Estimated by a model fitted to DFT

With ML-r²SCAN+rVV10, we obtain for P-3m1 Ni2In3(01-11) on I4/mcm BaTe2(112) (remark: this method failed a lab check: work of separation) a work of separation of 0.89 J/m^2. Calculations on orthorhombic Ba2ZnAs2(010)/SnSe(010) (Cmcm) with ML-r²SCAN+rVV10 yield a work of separation of 0.62 J/m^2.